Neural-network predictions (not first-principles results):

[ML-r²SCAN+rVV10] Ti0.61Sr0.39O1.61 glass (remark: a learned potential made the glass): gravimetric density = 4.1 g/cm^3
[ML-r²SCAN+rVV10] Se61Sn31Ti8 glass (remark: a learned potential made the glass): gravimetric density = 5.1 g/cm^3
[ML-r²SCAN+rVV10] amorphous Sn44Si27Sc15Zr14 oxide (remark: a learned potential made the glass): gravimetric density = 4.9 g/cm^3
[ML-r²SCAN+rVV10] Al0.7Ge0.21Si0.09O1.65 glass (remark: a learned potential made the glass): gravimetric density = 3.5 g/cm^3
[ML-r²SCAN+rVV10] amorphous Ta55Ti33Hf12 oxide (remark: a learned potential made the glass): gravimetric density = 6.8 g/cm^3
[ML-r²SCAN+rVV10] amorphous In6Ge13Te81 (remark: a learned potential made the glass): gravimetric density = 5.6 g/cm^3
[ML-DFT-r2SCAN] non-crystalline B10Fe65Ti25 (remark: a learned potential made the glass): gravimetric density = 6.6 g/cm^3
[ML-r²SCAN+rVV10] ZrPOxNy glass (Zr:P = 93:7, O:N = 78:22) (remark: a learned potential made the glass): gravimetric density = 5.4 g/cm^3
[ML-r²SCAN+rVV10] Ti0.66Ge0.21Nb0.13O2.065 glass (remark: a learned potential made the glass): gravimetric density = 4.1 g/cm^3
[ML-r²SCAN+rVV10] amorphous Ta71La29 oxide (remark: a learned potential made the glass): gravimetric density = 7.4 g/cm^3
[ML-r²SCAN+rVV10] amorphous La46Ga35Cr15Si4 oxide (remark: a learned potential made the glass): gravimetric density = 5.6 g/cm^3
[ML-r²SCAN+rVV10] SiYOxNy glass (Si:Y = 65:35, O:N = 50:50) (remark: a learned potential made the glass): gravimetric density = 3.8 g/cm^3
[ML-DFT-r2SCAN] amorphous Fe77B9Ni6Y8 (remark: a learned potential made the glass): gravimetric density = 7.1 g/cm^3
[ML-r²SCAN+rVV10] Zr0.65Ti0.24Ta0.11O2.055 glass (remark: a learned potential made the glass): gravimetric density = 5.5 g/cm^3
[ML-r²SCAN+rVV10] Ta0.34Zr0.33Ti0.33O2.17 glass (remark: a learned potential made the glass): gravimetric density = 6.0 g/cm^3
[ML-r²SCAN+rVV10] Nb0.68La0.19Si0.13O2.245 glass (remark: a learned potential made the glass): gravimetric density = 4.6 g/cm^3
[ML-r²SCAN+rVV10] amorphous Si72Mg16Al12 oxide (remark: a learned potential made the glass): gravimetric density = 2.4 g/cm^3
[ML-r²SCAN+rVV10] amorphous As31Te44S25 (remark: a learned potential made the glass): gravimetric density = 4.7 g/cm^3
[ML-r²SCAN+rVV10] Hf0.4Al0.39Zr0.21O1.805 glass (remark: a learned potential made the glass): gravimetric density = 6.6 g/cm^3
[ML-DFT-r2SCAN] non-crystalline Fe79Ni16Ta5 (remark: a learned potential made the glass): gravimetric density = 8.6 g/cm^3
[ML-r²SCAN+rVV10] As34Hf51Se15 glass (remark: a learned potential made the glass): gravimetric density = 10.3 g/cm^3
[ML-r²SCAN+rVV10] amorphous Ge53Si32Nb15 oxide (remark: a learned potential made the glass): gravimetric density = 3.2 g/cm^3
[ML-r²SCAN+rVV10] As50Ge19Se31 glass (remark: a learned potential made the glass): gravimetric density = 4.6 g/cm^3
[ML-r²SCAN+rVV10] amorphous La95Se5 oxide (remark: a learned potential made the glass): gravimetric density = 6.2 g/cm^3
[ML-r²SCAN+rVV10] Si0.58La0.35B0.07O1.79 glass (remark: a learned potential made the glass): gravimetric density = 4.0 g/cm^3
[ML-r²SCAN+rVV10] glassy SiBiTeOx (Si:Bi:Te = 57:28:15) (remark: a learned potential made the glass): gravimetric density = 4.8 g/cm^3
[ML-r²SCAN+rVV10] amorphous Nb41Si26Mg20Zr13 oxide (remark: a learned potential made the glass): gravimetric density = 3.9 g/cm^3
[ML-r²SCAN+rVV10] SiCaOxNy glass (Si:Ca = 77:23, O:N = 52:48) (remark: a learned potential made the glass): gravimetric density = 2.8 g/cm^3
[ML-r²SCAN+rVV10] amorphous Zr59Al41 oxide (remark: a learned potential made the glass): gravimetric density = 4.7 g/cm^3
[ML-r²SCAN+rVV10] Zn0.68Mg0.14W0.12Al0.06O1.27 glass (remark: a learned potential made the glass): gravimetric density = 5.5 g/cm^3
[ML-r²SCAN+rVV10] amorphous Si87Ti13 oxide (remark: a learned potential made the glass): gravimetric density = 2.3 g/cm^3
[ML-r²SCAN+rVV10] amorphous Sb42Ge16S28Te14 (remark: a learned potential made the glass): gravimetric density = 5.0 g/cm^3